Surrogate-model predictions

[ML-predicted r2SCAN+rVV10] KSnAs (10-10)/SrS (100): W_sep = 0.51 J/m2
[ML-predicted r2SCAN+rVV10] Os (10-10)/ZnGeP2 (100) (remark: this method failed a lab check: work of separation): W_sep = 2.99 J/m2
[ML-predicted r2SCAN+rVV10] PtAl (111)/InN (0001)A (remark: this method failed a lab check: work of separation): W_sep = 3.6 J/m2
[ML-predicted r2SCAN+rVV10] Fm-3m Rb2S(110) on Pm-3m KMgF3(110): W_sep = 0.6 J/m2
[ML-predicted r2SCAN+rVV10] I4/mmm NbPd3(001) on C2/m TiO(201): W_sep = 3.19 J/m2
[ML-predicted r2SCAN+rVV10] TiH2 (101)/Pt (110): W_sep = 4.14 J/m2
[ML-predicted r2SCAN+rVV10] I41/amd BaCu2O2(100) on Pbcm CaNb2O4(010): W_sep = 1.22 J/m2
[ML-predicted r2SCAN+rVV10] Pd2Si (0001)/Hf2N2S (0001) (remark: this method failed a lab check: work of separation): W_sep = 1.81 J/m2
[ML-predicted r2SCAN+rVV10] NdHg (111)/GdAlO3 (110) (remark: this method failed a lab check: work of separation): W_sep = 1.89 J/m2
[ML-predicted r2SCAN+rVV10] ZnSnAs2 (101)/SrGa2Te4 (010): W_sep = 0.45 J/m2
[ML-predicted r2SCAN+rVV10] YB6 (111)/YSe (100): W_sep = 1.09 J/m2
[ML-predicted r2SCAN+rVV10] P-6m2 WN(10-10) on Pm-3m YPd3(110): W_sep = 2.1 J/m2
[ML-predicted r2SCAN+rVV10] YIr2 (111)/K2S (111) (remark: this method failed a lab check: work of separation): W_sep = 1.46 J/m2
[ML-predicted r2SCAN+rVV10] Ti2O3 (11-20)/Ru (10-11): W_sep = 2.97 J/m2
[ML-predicted r2SCAN+rVV10] RbDyO2 (0001)/CaPtF6 (01-12): W_sep = 0.95 J/m2
[ML-predicted r2SCAN+rVV10] CuMnAs (100)/NdGa2 (10-11): W_sep = 2 J/m2